# Learned estimates of DFT results

| formula | space group | case | functional | CO adsorption energy (HSE06+D4) [eV] |
|---|---|---|---|---|
| ErCsTe2 | R-3m, No. 166 | (01-15) surface | an ML model of the study of adsorption in HSE06+D4 (starting from r2SCAN+rVV10's structures) | -0.60 |